Values estimated by a neural network for possibly hypothetical materials (not calculations)

Formula; Symmetry; System; Functional; Remark; Result
Nd28C2O41; P-3; neutral Nd vacancy, Nd-rich; ML-r²SCAN; -; formation energy 6.66 eV
Ga2Rh4O9; P-3c1; temperature: 300; ML-r²SCAN; -; mean lattice thermal conductivity with one isotope of each element at 300 K by the Boltzmann equation in r2SCAN 22.9 W/(m K)
Sr2NbVO6 (100); I4/m, tetragonal; -; ML-r²SCAN; -; surface energy 1.29 J/m2
In0.9375Ga0.0625As0.9375Sb0.0625/Zn0.25Mg0.75S on GaAs(001); -; -; ML-HSE06 with spin–orbit coupling; this method failed a lab check; electron barrier from the first layer into the second 1.13 eV
amorphous Ta43Y39Al18 oxide; -; -; ML-r²SCAN; a learned potential made the glass; static dielectric constant 17.4
Ag2ZnSiS4 (110); I-4, tetragonal; -; ML-r2SCAN+rVV10; -; surface energy 0.68 J/m2
NbTe3; Cmcm; (010) surface; ML-r2SCAN+D4; -; work function 4.92 eV
ZnSnP2; I-42d, tetragonal; indium dopant on a tin site (InSn); ML-r2SCAN with HSE06 band edges; further charges may be stable; transition level above valence band (+1/0) 0.01 eV
cubic SrTl (110)/tetragonal Ga2AsP (100) [zincblende (110)] interface; -; -; ML-r2SCAN+rVV10 with HSE06 band edges; this method failed a lab check; electron barrier 1.10 eV
TiO2 (001); P42/mnm, tetragonal; -; ML-r²SCAN; -; surface energy 1.12 J/m2
glassy (Na2O)0.266(SiO2)0.494(ZnO)0.241; -; -; ML-r²SCAN; a learned potential made the glass; static dielectric constant 6.88
glassy (SiO2)0.895(Al2O3)0.105; -; -; ML-r²SCAN; a learned potential made the glass; predicted gap with tail states 5.01 eV
NiIr2Ge3; R-3c, rhombohedral; -; ML-r²SCAN; -; formation energy -0.25 eV/atom
ZrTiW (011); Imma, orthorhombic; -; ML-r²SCAN; -; surface energy 2.30 J/m2
amorphous Sb81Te19 oxide; -; -; ML-r²SCAN; a learned potential made the glass; static dielectric constant 17.4
1L-BiOBr/Cd (10-10); -; -; ML-r2SCAN+rVV10 with HSE06 band edges; this method failed a lab check; electron barrier -0.39 eV